{"compound": "N2Zn2O7 on 4H-SiC", "method": "ML-r²SCAN with hybrid band edges", "remark": "a learned potential made the glass; this method failed a lab check", "conduction band offset of N2Zn2O7 with respect to 4H-SiC [eV]": 0.85}
{"compound": "HfMgNd2O6", "space_group": "P2_1/c", "system": "T/K = 300", "method": "ML-r²SCAN", "lattice thermal conductivity κ_pure of isotopically pure material [W/mK]": 4.4}